Surrogate-model predictions

ML-estimated r2SCAN+rVV10 gives Fd-3m LaNi2(100) on F-43m ZnS(100) (remark: this method failed a lab check: work of separation) a work of separation of 2.49 J/m².
ML-estimated r2SCAN+rVV10 predicts that Pm-3m CoAl(100) on Pnma SrHfO3(010) (remark: this method failed a lab check: work of separation) has a work of separation of 3.51 J/m².
ML-estimated r2SCAN+rVV10 predicts that the monoclinic Pt6Si5(001)/cubic Mo3Ge(111) interface has a work of separation of 4.31 J/m².
ML-estimated r2SCAN+rVV10 gives the cubic TmMg(100)/tetragonal Y2BiO2(101) interface a work of separation of 2.29 J/m².
ML-estimated r2SCAN+rVV10 gives the cubic Ba2MgWO6(111)/rhombohedral Ba3V2O8(0001) interface a work of separation of 1.66 J/m².
ML-estimated r2SCAN+rVV10 gives the tetragonal CoSn2(110)/tetragonal MoSi2(001) interface a work of separation of 2.39 J/m².
ML-estimated r2SCAN+rVV10 predicts that I4/mcm Pt3Ge(112) on Fd-3m Ge(100) (remark: this method failed a lab check: work of separation) has a work of separation of 2.36 J/m².
ML-estimated r2SCAN+rVV10 gives the cubic Nb(100)/rhombohedral KErTe2(10-14) interface (remark: this method failed a lab check: work of separation) a work of separation of 1.64 J/m².
ML-estimated r2SCAN+rVV10 gives the hexagonal YGa2(0001)/tetragonal Hf3Si2(100) interface a work of separation of 2.92 J/m².
ML-estimated r2SCAN+rVV10 predicts that the monoclinic HfO2(10-1)/rhombohedral RbHoSe2(10-11) interface has a work of separation of 0.87 J/m².
ML-estimated r2SCAN+rVV10 predicts that the rhombohedral Mo3Te4(10-11)/tetragonal BaHBr(001) interface (remark: this method failed a lab check: work of separation) has a work of separation of 0.28 J/m².
ML-estimated r2SCAN+rVV10 predicts that the orthorhombic BaSiN2(010)/monoclinic SrNb2O6(010) interface has a work of separation of 0.59 J/m².